Surrogate-model predictions

W in interstitial configuration in charge state +1 in zinc-blende GaP was studied in ML-predicted r2SCAN, where its hopping barrier for long-range diffusion equals 1.13 eV.
Ta-site Mo with an adjacent Ta vacancy in TaC (rock-salt) was studied in ML-predicted r2SCAN, where its hopping barrier for long-range diffusion equals 5.14 eV.
Within ML-estimated r2SCAN, migration of interstitial Ag in C (space group Fd-3m) (diamond-cubic, charge +1) is found to have a migration barrier of 3.93 eV.
S atom at an interstitial site carrying total charge 0 in ZrO2 (tetragonal) was studied in ML-estimated HSE06, where its migration barrier equals 0.93 eV.